Output of a DFT surrogate for possibly hypothetical materials

According to ML-r2SCAN, orthorhombic In3Zn6Hf2Sr (space group Cmmm, #65) has a reflectivity for light of wavelength 550 nm of 56.9 %.

At the ML-r2SCAN level, cubic RuPd2 (space group Fm-3m, #225) shows a reflectivity for light of wavelength 550 nm of 77.3 %.

According to ML-r2SCAN, tetragonal Ni3InAu4Gd2 (space group P-4m2, #115) has a reflectivity for light of wavelength 550 nm of 56.1 %.

According to ML-r2SCAN, Ba3AuAl (space group Fmmm) has a reflectivity for light of wavelength 550 nm of 49.9 %.

According to ML-r2SCAN, RhCuSr (space group I4mm) has a reflectivity for light of wavelength 550 nm of 49.7 %.

At the ML-r²SCAN+rVV10 level, tetragonal Ag2SeS (space group P-4m2, #115) shows a reflectivity for light of wavelength 550 nm of 58.6 %.

At the ML-r2SCAN level, tetragonal ZnNi3Ca2As4 (space group P-4m2, #115) shows a reflectivity for light of wavelength 550 nm of 31.5 %.

According to ML-r2SCAN, tetragonal Ag5La4Ca (space group P4/mmm, #123) has a reflectivity for light of wavelength 550 nm of 51.4 %.

According to ML-r²SCAN+rVV10, HgSn2As2 (space group C2/m) has a reflectivity for light of wavelength 550 nm of 56.8 %.

According to ML-r2SCAN, trigonal Cu3ZnAu4Ba2 (space group P3m1, #156) has a reflectivity for light of wavelength 550 nm of 56.5 %.

At the ML-r²SCAN+rVV10 level, Tb4Se3 (space group R-3m) shows a reflectivity for light of wavelength 550 nm of 52.7 %.

According to ML-r2SCAN, orthorhombic Ni3Pr3Si7 (space group Amm2, #38) has a reflectivity for light of wavelength 550 nm of 53.1 %.

According to ML-r2SCAN, hexagonal Zn2Rh3Mg3B (space group P-62m, #189) has a reflectivity for light of wavelength 550 nm of 50.8 %.

According to ML-r2SCAN, orthorhombic PtPdIn3V2Sc2 (space group Pnc2, #30) has a reflectivity for light of wavelength 550 nm of 51.9 %.

According to ML-r2SCAN, monoclinic Au2Cu4La3 (space group C2/m, #12) has a reflectivity for light of wavelength 550 nm of 53.8 %.

According to ML-r²SCAN+rVV10, Sn4NdTe2Se (space group P2/m) has a reflectivity for light of wavelength 550 nm of 60.0 %.

At the ML-r2SCAN level, tetragonal LaYP (space group I4/mmm, #139) shows a reflectivity for light of wavelength 550 nm of 38.4 %.

At the ML-r2SCAN level, Ca4Mg2Sb2As3 (space group P-1) shows a reflectivity for light of wavelength 550 nm of 31.2 %.

At the ML-r2SCAN level, tetragonal PbInSeF2 (space group P4/mmm, #123) shows a reflectivity for light of wavelength 550 nm of 27.6 %.

At the ML-r2SCAN level, tetragonal AuPd9Ag8Sc3 (space group I4/mmm, #139) shows a reflectivity for light of wavelength 550 nm of 55.2 %.

At the ML-r2SCAN level, La2MgCd9 (space group P4/mmm) shows a reflectivity for light of wavelength 550 nm of 69.1 %.

At the ML-r2SCAN level, orthorhombic Pt4Sr3Mg3 (space group Amm2, #38) shows a reflectivity for light of wavelength 550 nm of 50.3 %.

At the ML-r2SCAN level, Pt5ZnAl4 (space group P4/mmm) shows a reflectivity for light of wavelength 550 nm of 49.7 %.

At the ML-r2SCAN level, VCoNiRh (space group Pmmm) shows a reflectivity for light of wavelength 550 nm of 70.2 %.